Calculated results with some random noise added

alpha-Al2O3, pair made of C replacing Al and Ca replacing Al by approximate HSE06 => (+1/0) level relative to the valence band maximum 0.87 eV